Surrogate-model predictions

4H-SiC (P63mc), Cr_i-F_i pair by ML-estimated HSE06 => binding energy (positive if they attract) (Cr_i(+1) + F_i(-1) → Cr_i–F_i(0)) 1.06 eV
monoclinic HfO2 (P21/c), nearest-neighbor pair of Sn replacing a Hf atom and a B atom occupying a Hf site by ML-HSE06 => pair binding energy (B_Hf(0) + Sn_Hf(0) → B_Hf–Sn_Hf(0)) 0.25 eV
alpha-Al2O3 (R-3c), extra Mn atom between lattice sites in the first coordination shell of the Na-on-Al substitution by surrogate HSE06 (remark: shallow levels aren't counted) => thermodynamic 0/-1 level above the valence band 4.5 eV
baddeleyite (ZrO2), O_Zr substitution beside gallium replacing a zirconium atom by estimated HSE06 => association energy for Ga_Zr(-1) + O_Zr(-2) → Ga_Zr–O_Zr(-3) 0.29 eV